Output of a DFT surrogate for possibly hypothetical materials (not simulated directly)

Within ML-r2SCAN+rVV10, cubic SrO(100)/tetragonal InGaSb₂(100) [zincblende (110)] (remark: this method failed a lab check) is found to have a work of separation of 0.43 J m⁻².
Within ML-r2SCAN+rVV10, P-3m1 BaMg2P2(10-11) on C2/m MnPS3(001) (remark: this method failed a lab check) is found to have a work of separation of 0.33 J m⁻².
P63/mmc Al5C3N(0001) on Im-3m Cs(100) was studied in ML-r2SCAN+rVV10 (remark: this method failed a lab check), where its work of separation equals 0.33 J m⁻².
P4/mmm MnIr(110) on Pnma PtSi(101) was studied in ML-r2SCAN+rVV10 (remark: this method failed a lab check), where its work of separation equals 3.93 J m⁻².
Within ML-r2SCAN+rVV10, α-Ta(111)/cubic SiGe(110) (remark: this method failed a lab check) is found to have a work of separation of 3.83 J m⁻².
cubic Ba₃SnO(110)/trigonal ThCu₂P₂(0001) was studied in ML-r2SCAN+rVV10 (remark: this method failed a lab check), where its work of separation equals 0.95 J m⁻².
hexagonal C(0001)/orthorhombic Bi₂TeO₅(100) was studied in ML-r2SCAN+rVV10 (remark: this method failed a lab check), where its work of separation equals 0.29 J m⁻².
hexagonal Cr₂AlC(0001)/double perovskite Ca₃WO₆(010) was studied in ML-r2SCAN+rVV10 (remark: this method failed a lab check), where its work of separation equals 2.26 J m⁻².
cubic ZnSe(110)/monoclinic As₂Se₃(010) was studied in ML-r2SCAN+rVV10 (remark: this method failed a lab check), where its work of separation equals 0.28 J m⁻².
Within ML-r2SCAN+rVV10, fcc Pt(111)/hexagonal BeO(10-10) (remark: this method failed a lab check) is found to have a work of separation of 1.03 J m⁻².
cubic BaZrO₃(100)/orthorhombic Cr₃C₂(001) was studied in ML-r2SCAN+rVV10 (remark: this method failed a lab check), where its work of separation equals 2.36 J m⁻².
Within ML-r2SCAN+rVV10, tetragonal TiAl(101)/cubic Ir(111) (remark: this method failed a lab check) is found to have a work of separation of 5.86 J m⁻².
Within ML-r2SCAN+rVV10, NaCl-type ThGe(100)/monoclinic Lu₂WO₆(001) (remark: this method failed a lab check) is found to have a work of separation of 1.76 J m⁻².
Within ML-r2SCAN+rVV10, cubic BaZrO₃(100)/hexagonal BN(0001) (remark: this method failed a lab check) is found to have a work of separation of 0.48 J m⁻².
Within ML-r2SCAN+rVV10, R-3c Ga2O3(01-12) on I23 Bi12SiO20(100) (remark: this method failed a lab check) is found to have a work of separation of 1.29 J m⁻².
Within ML-r2SCAN+rVV10, Pca21 CoAsS(010) on F-43m CdSe(110) (remark: this method failed a lab check) is found to have a work of separation of 0.61 J m⁻².